{"compound": "Ag3TaSe4", "space_group": "P-43m", "method": "ML-HSEsol", "volume [Å³/atom]": 29}
{"compound": "ZrZn2Ga4", "space_group": "I4/mmm", "method": "ML-DFT-r2SCAN", "elastic constant (C44) [GPa]": 40}
{"compound": "Te3SeO8", "space_group": "P-1", "method": "ML-r2SCAN+rVV10", "vibrational free energy (50 K) [meV/atom]": 62}
{"compound": "C11H10Se4", "space_group": "P-1", "method": "ML-r2SCAN+rVV10", "estimated least direct gap [eV]": 1.9}
{"compound": "K2IrBr2F4", "space_group": "I4/mmm", "method": "ML-r2SCAN+rVV10", "hole mass (in the ab plane) [m_e]": 4}
{"compound": "Hf5ZrAs6", "space_group": "R-3m", "method": "ML-DFT-r2SCAN", "Young's modulus [GPa]": 172}
{"compound": "glassy B–Al–O–N (33.8 at.% B, 9 at.% Al, 43.5 at.% O and 13.7 at.% N)", "method": "ML-r2SCAN+rVV10", "remark": "a learned potential made the glass", "mean coordination of the cations": 3.4}
{"compound": "LaPd7P2", "space_group": "Cm", "method": "ML-DFT-r2SCAN", "absorption of a small sphere in water (400 to 700 nm) [μm²/μm³]": 17}